{"formula": "interface of LaAlxSc1−xO3 (x = 0.5) with BaxSr1−xTiO3 (x = 0.5), (001) orientation, at the in-plane lattice constant of CaZr0.5Ge0.5O3", "xc": "an ML model of a dielectric-dependent hybrid+SOC", "remark": "this method failed a lab check", "ΔEc (Ba0.5Sr0.5TiO3 relative to LaAl0.5Sc0.5O3) [eV]": -2.79}
{"formula": "interface of LaAlO3 with CaSnO3, (001) orientation, at the in-plane lattice constant of LaAlO3", "xc": "an ML model of a dielectric-dependent hybrid+SOC", "remark": "this method failed a lab check", "ΔEc (CaSnO3 relative to LaAlO3) [eV]": -0.88}
{"formula": "PbHf0.5Ti0.5O3/Ba0.5Sr0.5HfO3 on PbHf0.5Ti0.5O3(001)", "xc": "an ML model of a dielectric-dependent hybrid+SOC", "remark": "this method failed a lab check", "ΔEc (Ba0.5Sr0.5HfO3 relative to PbHf0.5Ti0.5O3) [eV]": 1.51}
{"formula": "interface of KSbO3 with BaxPb1−xTiO3 (x = 0.5), (001) orientation, at the in-plane lattice constant of La0.5Y0.5Sc0.5Lu0.5O3", "xc": "an ML model of a dielectric-dependent hybrid+SOC", "remark": "this method failed a lab check", "ΔEc (Ba0.5Pb0.5TiO3 relative to KSbO3) [eV]": 2.20}